Predictions of a model fitted to DFT for possibly hypothetical materials (not simulated directly).

glassy silicon tantalum yttrium oxynitride (Si$_{0.57}$Ta$_{0.24}$Y$_{0.19}$O$_{1.233}$N$_{0.528}$); an ML model of a learned potential; ρ 4.60 g/cm3
orthorhombic antiperovskite Ca$_3$AsN(110)/hafnium oxide (010) (Pbca) stack; ML-r2SCAN+rVV10 (remark: this method failed a lab check); interface separation energy 1.48 J/m²
Ba$_8$PN$_2$ (space group C2/m); ML-r2SCAN+rVV10; predicted electronic band gap 0.00 eV
α-Ge$_3$N$_4$(10$\bar{1}$0) covered by cubic boron arsenide (110); ML-r2SCAN+rVV10 with HSE06 band edges; valence band offset E$_v$(BAs) − E$_v$(Ge$_3$N$_4$) 1.58 eV
Sr$_2$MgNpO$_6$ (space group C2/m); ML-DFT-r2SCAN; rigidity modulus 55 GPa
Y$_3$Ti$_2$N$_4$ (space group P$\bar{3}$m1), (01$\bar{1}$1) facet; ML-DFT-r2SCAN; γ$_{surf}$ 1.15 J/m²
Ru$_8$Pt$_2$Al (space group C2/m); ML-DFT-r2SCAN; bulk resistivity at room temperature 43.8 uOhm cm
RbSrI$_3$ (space group Cmcm); ML-DFT-r2SCAN; B$_0$ 13.6 GPa
Au$_2$InPtN$_6$ (space group Pn$\bar{3}$); ML-r2SCAN+rVV10; predicted electronic band gap 0.00 eV
crystalline MoAlN$_2$ on a-ZrO$_2$; ML-DFT-r2SCAN (remark: a learned potential made the glass; this method failed a lab check); effective work function of the metal on the dielectric 3.65 eV
Sr6Au3N2 (space group I4/mmm); ML-DFT-r2SCAN; formation energy -0.70 eV atom⁻¹
BaCdSiS$_4$ (space group Fdd2); ML-r2SCAN+rVV10; predicted electronic band gap 3.32 eV
glassy Se$_{0.75}$Sb$_{0.15}$Si$_{0.1}$; ML-r2SCAN+D3 (remark: a learned potential made the glass); ΔE$_f$ -0.15 eV atom⁻¹
ZnMgTe$_2$ (space group P3m1), (11$\bar{2}$0) facet, from the bulk band edges; ML-DFT-HSE06; VBM depth below vacuum 5.88 eV
melt-quenched amorphous Fe$_{0.65}$B$_{0.24}$Nb$_{0.11}$; ML-DFT-r2SCAN (remark: a learned potential made the glass; the modulus is about 15% above a fully relaxed glass's); Young's modulus E 181 GPa
glassy Ti$_{0.75}$Nb$_{0.17}$Al$_{0.08}$O$_{2.04}$; ML-r2SCAN+rVV10 (remark: a learned potential made the glass); ρ 4.03 g/cm3
GeSiSe4 (space group I-4), (121) surface, from the bulk band edges; ML-DFT-r2SCAN; VBM depth below vacuum 6.34 eV
tetragonal magnesium fluoride (110)/trigonal silica(01$\bar{1}$1) stack, lattice match 4; ML-r2SCAN+rVV10 (remark: this method failed a lab check); interface separation energy 1.24 J/m²
VGa3Se5 (space group P1); ML-r2SCAN+rVV10; predicted electronic band gap 0.49 eV
CaSb10O10S6 (space group C2/c), (001) surface; ML-DFT-r2SCAN; γ$_{surf}$ 0.20 J/m²
glassy Ti$_{0.36}$Ge$_{0.26}$Si$_{0.22}$Sb$_{0.16}$; ML-r2SCAN+rVV10 (remark: a learned potential made the glass); ρ 5.37 g/cm3
Ti6Pd7Zn16 (space group Fm-3m); ML-DFT-r2SCAN; bulk resistivity at room temperature 97 uOhm cm
FeAu$_4$Ni$_4$ (space group I4/mmm), (301) facet; ML-RPBE; E$_{ads}$(S) from RPBE -1.32 eV
P-421m BaSe3(001) on P63/mmc WS2(0001); ML-r2SCAN+rVV10 with HSE06 band edges; valence band offset E$_v$(BaSe$_3$) − E$_v$(WS$_2$) -1.18 eV